B solute in Al at 550 K / ML-r2SCAN / free energy of segregation to grain boundaries -0.82 eV